Machine-learning estimates for materials that may not exist (not calculations).

| Compound | Space group | System | Theory | Ionization potential [eV] |
|---|---|---|---|---|
| RaSeO₄ | Pnma | (210)-oriented surface, from the bulk band edges | ML-HSE06 | 8.99 |